ML estimates for real and hypothetical materials (not simulated directly):

Task: estimate the ML-HSE06 result for Ir₂O₂BrI (P1).
Answer: estimated VBM–CBM gap 1.4 eV

Task: estimate the ML-HSE06 with spin-orbit coupling result for HfThTeN2 (R-3c).
Answer: estimated VBM–CBM gap 1.4 eV

Task: estimate the ML-HSE06 result for K3BeCl5 (I4/mcm).
Answer: estimated VBM–CBM gap 6.7 eV

Task: estimate the ML-HSE06 result for CsBeBr3 (P-1).
Answer: estimated VBM–CBM gap 6.1 eV

Q: What does ML-HSE06+D3 give for LiCsTe (P6₃/mmc)?
A: The estimated VBM–CBM gap is 2.9 eV.

Task: estimate the ML-HSE06 result for YSb3O6 (P21).
Answer: estimated VBM–CBM gap 3.4 eV

Q: What does ML-HSE06 give for BiAuCe (F4̄3m)?
A: The estimated VBM–CBM gap is 0.2 eV.

Task: estimate the ML-GW (G0W0@r2SCAN) result for Ag₂SeS₃ (Cc).
Answer: estimated VBM–CBM gap 2.2 eV